Surrogate-model predictions

surrogate r2SCAN+rVV10 gives the tetragonal TiAl (001)/body-centered cubic V (110) interface a work of interfacial separation of 4.68 J/m².
surrogate r2SCAN+rVV10 predicts that Fm-3m PaN(100) on P63/mmc Co(10-11) has a work of interfacial separation of 3.84 J/m².
surrogate r2SCAN+rVV10 gives P63/mmc Mo2GaC(10-10) on I-42d AgInTe2(110) (remark: this method failed a lab check: work of separation) a work of interfacial separation of 1.02 J/m².
surrogate r2SCAN+rVV10 gives the hexagonal BaAg<sub>5</sub> (11-21)/cubic HfC (100) interface a work of interfacial separation of 1.51 J/m².